Estimated by a model fitted to DFT

Q: What does ML-predicted HSE06 give for cobalt migration by the interstitial mechanism in ZnTe [F-43m] (zinc-blende, charge 0)?
A: The diffusion barrier is 0.33 eV.

Q: What does ML-predicted HSE06 give for F at a site normally held by O in the first coordination shell of substitutional As on the O site in polar orthorhombic HfO2?
A: The binding energy (positive if they attract) (As_O(+7) + F_O(+1) → As_O–F_O(+8)) is -1.21 eV.

Task: estimate the surrogate HSE06 result for the first-neighbour pair formed by P occupying one O site and C substituting for Ga in β-Ga2O3.
Answer: binding energy (positive if they attract) (C_Ga(+1) + P_O(+5) → C_Ga–P_O(+6)) 0.94 eV

Q: What does surrogate HSE06 give for a C_N substitution beside Br in place of one N atom in β-Si3N4?
A: The binding energy (positive if they attract) (Br_N(+2) + C_N(+1) → Br_N–C_N(+3)) is -0.78 eV.